Estimated by a model fitted to DFT

Q: What does surrogate r²SCAN+rVV10 give for hexagonal YCu5(10-10) on a hexagonal La(0001) substrate?
A: The work of separation is 2.44 J/m².

Task: estimate the surrogate r²SCAN+rVV10 result for monoclinic MoO2(010) on a rhombohedral InF3(01-12) substrate (remark: this method failed a lab check: work of separation).
Answer: work of separation 1.51 J/m²

Task: estimate the surrogate r²SCAN+rVV10 result for MgCu2-type NdPt2(111) on a Cu3Au-type NbIr3(100) substrate.
Answer: work of separation 4.49 J/m²

Task: estimate the surrogate r²SCAN+rVV10 result for tetragonal Ni2B(101) on a hexagonal YSi2(10-11) substrate.
Answer: work of separation 3.29 J/m²